Properties predicted by machine learning.

With ML-r2SCAN+rVV10, we obtain for Al(111) on Ti-terminated 211 MAX-structured Ti2SnC(0001) (remark: this method failed a lab check) a contact angle of 0 degrees.